Surrogate-model predictions

Calculations on Ga_Hf-La_Hf in zircon-type HfSiO4 with surrogate hybrid DFT (HSE06) yield a complex binding energy ((Ga_Hf-La_Hf)⁻ formed from Ga_Hf⁰ + La_Hf⁻, positive means attraction) of 0.46 eV.
Calculations on S_Si-Na_i in diamond cubic Si in Fd-3m with ML-predicted hybrid DFT (HSE06) yield a complex binding energy (neutral defects, positive means attraction) of 0.78 eV.
With estimated hybrid DFT (HSE06), we obtain for Al_Hf-Sr_Hf in ferroelectric orthorhombic HfO2 a complex binding energy (Fermi level at the conduction band minimum, positive means attraction) of 0.11 eV.
With estimated hybrid DFT (HSE06), we obtain for Li_Y-Zn_Y in cubic Y2O3 a complex binding energy (neutral defects, positive means attraction) of 1.27 eV.
Calculations on F_C-Fe_i in 4H-SiC with ML-estimated hybrid DFT (HSE06) yield a complex binding energy ((F_C-Fe_i)⁺ formed from F_C⁺ + Fe_i⁰, positive means attraction) of 1.4 eV.
With surrogate hybrid DFT (HSE06), we obtain for O_i-Si_i in zinc-blende SiGe (ordered alloy phase) a complex binding energy (Fermi level at the valence band maximum, positive means attraction) of 0.96 eV.
Calculations on Ca_Ga-Fe_i in beta-Ga2O3 with ML-predicted hybrid DFT (HSE06) yield a complex binding energy ((Ca_Ga-Fe_i)⁺ formed from Ca_Ga⁻ + Fe_i²⁺, positive means attraction) of 1.08 eV.
With ML-predicted hybrid DFT (HSE06), we obtain for Al_In-Ca_In in ZnGaInO4 in P2/m (ordered alloy phase) (remark: shallow levels aren't counted) an E(+/0) - E_VBM of 0.23 eV.